Approximate values from a learned model for known or invented materials:

At the ML-r2SCAN level, K1 O3 Rb1 Zn2 (#136) (remark: without LO-TO splitting) shows a highest zone-center phonon of 613 cm⁻¹.

At the ML-HSE06 + SOC level, a GaAs/In<sub>0.0625</sub>Al<sub>0.875</sub>Ga<sub>0.0625</sub>As heterostructure, strained to GaAs (001) (remark: this method failed a lab check) shows a hole barrier from the first layer into the second of 0.47 eV.